# ML estimates for known or invented materials

When Ba0.5Pb0.5Sn0.5Ti0.5O3/PbZrO3 on KTaO3(001) is calculated with an ML model of a dielectric-dependent hybrid + SOC (remark: this method failed a lab check), the band offset VBM(Ba₀.₅Pb₀.₅Sn₀.₅Ti₀.₅O₃) − VBM(PbZrO₃) is -0.40 eV. We ran an ML model of a dielectric-dependent hybrid + SOC on the interface of SrHf₀.₅Ti₀.₅O₃ with PbSnO₃, pseudomorphic on PrScO₃(001) (remark: this method failed a lab check) and found that its band offset VBM(SrHf₀.₅Ti₀.₅O₃) − VBM(PbSnO₃) is -0.71 eV.